# Values estimated by a neural network (not first-principles results)

CrMn on amorphous ZrO2 by ML-r²SCAN (remark: a learned potential made the glass) → unrelaxed work of adhesion 3.15 J m-2
Bi4As3Te (space group Pm) by ML-HSE06 → estimated band gap E<sub>g</sub> 0.00 eV
Li<sub>2</sub>SnF<sub>6</sub> (space group P321, no. 150) by ML-r²SCAN → ε<sub>s</sub> 6.54
Sr<sub>2</sub>Ca<sub>3</sub>Sn<sub>2</sub> (space group P4<sub>1</sub>2<sub>1</sub>2, no. 92) by ML-r²SCAN → unscreened plasma frequency 0.79 eV
Na<sub>2</sub>SiN<sub>2</sub> (space group Ibam, no. 72), point defect Vac<sub>N</sub> by ML-r²SCAN with HSE06 band edges (remark: further charges may be stable) → (0/−) CTL above the VBM 3.36 eV
CaTi<sub>2</sub>O<sub>4</sub> (001)/TiSi<sub>2</sub> (111) [Fddd] junction by ML-r²SCAN+rVV10 (remark: this method failed a lab check) → W<sub>sep</sub> 1.72 J m-2
Mn(SO<sub>4</sub>)(OH) (space group C2/c, no. 15) by ML-r²SCAN+U → ΔH<sub>f</sub> -1.64 eV atom⁻¹
V<sub>5</sub>As<sub>2</sub>P<sub>3</sub>O<sub>25</sub> (space group I-42m, no. 121) by ML-r²SCAN (remark: without LO-TO splitting) → top zone-centre optical mode 1172 cm^-1
Na (110)/corundum-structured Al<sub>2</sub>O<sub>3</sub> (11−20) by ML-r²SCAN+rVV10 (remark: this method failed a lab check) → W<sub>sep</sub> 0.78 J m-2
Ag (space group P63/mmc), dilute Te solute by ML-r²SCAN → enthalpy of solution from the pure element 0.21 eV
Tb<sub>5</sub>Ce<sub>10</sub>As<sub>12</sub>I<sub>3</sub> (space group I4/m, no. 87) by ML-r²SCAN → intrinsic resistivity at 300 K 62 μΩ·cm
MgBe2S3 (space group Cmc21), Mg migration by the interstitial mechanism, charge: 1, path: the easiest by ML-r²SCAN+rVV10 on a learned potential's paths → migration barrier 0.65 eV
Co<sub>6</sub>Fe<sub>4</sub>O<sub>15</sub> (space group P1, no. 1) by ML-r²SCAN+U → compression modulus 203 GPa
Nb<sub>2</sub>GaC (0001)/Zr<sub>3</sub>GeO<sub>8</sub> (101) interface by ML-r²SCAN+rVV10 with HSE06 band edges (remark: this method failed a lab check) → n-type SBH 1.13 eV
ZnSiO<sub>3</sub> (space group Pm-3m, no. 221) by ML-r²SCAN → ΔH<sub>f</sub> -2.09 eV atom⁻¹
NaBiTi2O6 (space group Pmc21) by ML-PBE0 (remark: without LO-TO splitting) → top zone-centre optical mode 859 cm^-1
YZn (110)/InSe (0001) [P-6m2] interface by ML-r²SCAN+rVV10 with HSE06 band edges (remark: this method failed a lab check) → n-type SBH 0.67 eV
(001) YZrP surface (space group P4/nmm, no. 129) by ML-r²SCAN → surface energy γ 0.98 J m-2
SiC (110) [F-43m]/Li<sub>2</sub>CN<sub>2</sub> (213), coincidence cell 2 by ML-r²SCAN+rVV10 with HSE06 band edges → valence-band offset (SiC minus Li<sub>2</sub>CN<sub>2</sub>) 1.25 eV
Nb<sub>3</sub>SeI<sub>6</sub>Cl (space group Cm, no. 8) by ML-HSE06 → estimated band gap E<sub>g</sub> 1.22 eV
La<sub>6</sub>In<sub>3</sub>Sn<sub>6</sub>P<sub>4</sub>Se<sub>14</sub> (space group P2/m, no. 10) by ML-r²SCAN+rVV10 → ΔH<sub>f</sub> -1.19 eV atom⁻¹
SiO<sub>2</sub> (100) [P4<sub>1</sub>2<sub>1</sub>2]/Ge<sub>2</sub>As<sub>2</sub>Te<sub>5</sub> (0001) junction by ML-r²SCAN+rVV10 (remark: this method failed a lab check) → W<sub>sep</sub> 0.89 J m-2
(221) Nb<sub>3</sub>Al<sub>2</sub>N surface (space group P4<sub>1</sub>32, no. 213) by ML-r²SCAN → surface energy γ 2.36 J m-2
crystalline Ta in contact with a-HfSiO<sub>4</sub> by ML-r²SCAN (remark: a learned potential made the glass) → unrelaxed work of adhesion 2.56 J m-2
CaMn<sub>3</sub>Al<sub>9</sub> (space group C2/m, no. 12) by ML-r²SCAN → compression modulus 83 GPa
Sr<sub>3</sub>B<sub>2</sub>P<sub>4</sub> (space group C2/c, no. 15), point defect Vac<sub>P</sub> by ML-r²SCAN with HSE06 band edges (remark: further charges may be stable) → (+/0) CTL above the VBM 1.47 eV
InP (100)/SrMg<sub>2</sub>As<sub>2</sub> (10-11) by ML-r²SCAN+rVV10 with HSE06 band edges → valence-band offset (InP minus SrMg<sub>2</sub>As<sub>2</sub>) -0.03 eV
K4Hf3Ti7O22 (space group F-43m) by ML-r²SCAN → hole effective mass m<sub>h</sub>* 3.9 mₑ
TiTa<sub>3</sub>Co (space group C2/m, no. 12) by ML-r²SCAN → ΔH<sub>f</sub> -0.06 eV atom⁻¹
NaGd<sub>7</sub>Ta<sub>7</sub>IO<sub>32</sub> (space group P1, no. 1) by ML-r²SCANh → estimated band gap E<sub>g</sub> 4.26 eV
Ba3Sn2SbC6O3 (space group C2/m), (11-2) surface by ML-r²SCAN → surface energy γ 0.48 J m-2
Cu<sub>3</sub>Mn in contact with a-HfO<sub>2</sub> by ML-r²SCAN (remark: a learned potential made the glass) → unrelaxed work of adhesion 1.27 J m-2